These calculated values have been blurred a little, so none is exact

In on Hf's site next to interstitial H in baddeleyite-type HfO2 was studied in approximate HSE06, where its binding energy (attraction positive) for In_Hf(-1) + H_i(+1) → In_Hf–H_i(0) equals 0.87 eV. C replacing a N atom paired with Zn substituting for Ga in wurtzite GaN (space group P63mc) was studied in approximate HSE06, where its binding energy with the Fermi level at the conduction band's bottom equals -0.76 eV.